Surrogate-model predictions for materials that may not exist (not simulated directly).

[ML-r2SCAN] SrGaTaO5 (strontium gallium tantalum oxide) (space group C2/c, #15), (0 1 0) surface plane: ionization energy = 6.41 eV